Estimated by a model fitted to DFT

[ML-predicted r²SCAN+rVV10] delafossite PtCoO2(0001)/tetragonal Co2B(101): work of interfacial separation = 5.5 J m⁻²
[ML-predicted r²SCAN+rVV10] cubic Yb(100)/cubic Fe3O4(100): work of interfacial separation = 2.3 J m⁻²
[ML-predicted r²SCAN+rVV10] P-3m1 MgI2(0001) on Pnma LaGaO3(110): work of interfacial separation = 0.3 J m⁻²
[ML-predicted r²SCAN+rVV10] cubic TiRu(111)/orthorhombic GdAlO3(100) (remark: this method failed a lab check: work of separation): work of interfacial separation = 2.4 J m⁻²
[ML-predicted r²SCAN+rVV10] orthorhombic perovskite BaTiO3(100)/orthorhombic Ba3P4(110): work of interfacial separation = 1 J m⁻²
[ML-predicted r²SCAN+rVV10] orthorhombic Fe3Al2Si4(001)/orthorhombic AuSn4(110): work of interfacial separation = 2.2 J m⁻²
[ML-predicted r²SCAN+rVV10] P-3m1 SrMg2As2(0001) on F-43m SiGe(110): work of interfacial separation = 1 J m⁻²
[ML-predicted r²SCAN+rVV10] Ce(111)/V2C(110) (ζ-Fe2N type) (remark: this method has passed no lab check, and failed one on pairs that react): work of separation (WoS) = 3.3 J m⁻²
[ML-predicted r²SCAN+rVV10] P-6m2 WC(10-10) on P-6m2 TaN(10-11): work of interfacial separation = 5.1 J m⁻²
[ML-predicted r²SCAN+rVV10] Pnma Ni2Ge(001) on P43212 ZnP2(001) (remark: this method failed a lab check: work of separation): work of interfacial separation = 2.2 J m⁻²
[ML-predicted r²SCAN+rVV10] Zr(0001)/Si3N4(0001) (β-silicon nitride structure) (remark: this method failed its lab check): work of separation (WoS) = 3.6 J m⁻²
[ML-predicted r²SCAN+rVV10] orthorhombic NbB(010)/trigonal IrGe4(0001): work of interfacial separation = 3.8 J m⁻²
[ML-predicted r²SCAN+rVV10] hexagonal Co(0001)/orthorhombic Cu3Sn(001): work of interfacial separation = 2.9 J m⁻²
[ML-predicted r²SCAN+rVV10] hexagonal NbN(10-12)/tetragonal ScPO4(110) (remark: this method failed a lab check: work of separation): work of interfacial separation = 1.5 J m⁻²
[ML-predicted r²SCAN+rVV10] tetragonal MnIr(110)/hexagonal AuSn(0001): work of interfacial separation = 3 J m⁻²
[ML-predicted r²SCAN+rVV10] cubic Sc3InN(100)/orthorhombic PtGe2(110): work of interfacial separation = 2.6 J m⁻²